Sr17Nb8Mo6N31 [Cm] was studied in ML-DFT-PBEsol, where its enthalpy of formation equals -1.06 eV atom⁻¹.
F_O in SrCrO4 [I4_1/amd] was studied in ML-r2SCAN with HSE06 band edges (remark: further charges may be stable), where its charge-state transition level (+/0) referenced to the VBM equals 2.56 eV.
Within ML-DFT-r2SCAN, BaZn2Si2O7 [Cmcm] is found to have a bulk modulus B_0 of 90 GPa.
the 4H-SiC–a-Ti0.7La0.3O1.35N0.34 interface was studied in ML-r2SCAN with hybrid band edges (remark: a learned potential made the glass; this method failed a lab check), where its conduction-edge offset (Ti0.7La0.3O1.35N0.34 minus 4H-SiC) equals -0.56 eV.
Within an ML model of a dielectric-dependent hybrid+SOC, the LaAl0.75Sc0.25O3–KTaO3 heterointerface grown on BiAlO3(001) (remark: this method failed a lab check) is found to have a conduction band step from LaAl0.75Sc0.25O3 to KTaO3 of -2.33 eV.
Within ML-r2SCAN+rVV10, monolayer PtTe2 on Ru(11-20) is found to have a work of adhesion W_adh for rigid separation of 3.17 J m⁻².
Within ML-DFT-HSE06, NiBi3Te [P2_1/m] is found to have an estimated E_gap of 0.00 eV.
Within ML-DFT-r2SCAN, FCr2PaO8 [P2_1/c] is found to have an estimated E_gap of 2.66 eV.
Within ML-r2SCAN+rVV10, YGaMoO6 [P21/c] is found to have an enthalpy of formation of -2.69 eV atom⁻¹.
Within ML-DFT-r2SCAN, Tc3Zr on amorphous ZrO2 (remark: a learned potential made the glass; this method failed a lab check) is found to have an EWF of 3.98 eV.
CaPdAuSi2 [I-4m2] was studied in ML-DFT-r2SCAN, where its bulk modulus B_0 equals 110 GPa.
Within ML-HSE06+SOC, the Al0.125Ga0.875As0.875P0.125–In0.5625Ga0.4375As0.0625P0.9375 heterointerface grown on In0.75Ga0.25As(001) (remark: this method failed a lab check) is found to have a conduction band step from Al0.125Ga0.875As0.875P0.125 to In0.5625Ga0.4375As0.0625P0.9375 of 0.11 eV.
Within ML-DFT-r2SCAN, a-La-Si-Mg-O (cation ratio La:Si:Mg = 81:15:4) (remark: a learned potential made the glass) is found to have a formation energy per atom (ΔE_f) of -3.44 eV atom⁻¹.
Within ML-DFT-HSE06, the (110) surface of C5H6O2N2 [Ibam] (from the bulk band edges) is found to have an ionization potential (IP) of 6.42 eV.
Within ML-DFT-r2SCAN, the (110) surface plane of Cs2KGdF6 [Fm-3m] is found to have an ionization potential (IP) of 7.00 eV.
Within ML-DFT-r2SCAN, Pt3Hf on an a-HfO2 substrate, interfacial oxygen 4.5 nm⁻² (remark: a learned potential made the glass) is found to have a work of adhesion W_ad for rigid separation of 3.92 J m⁻².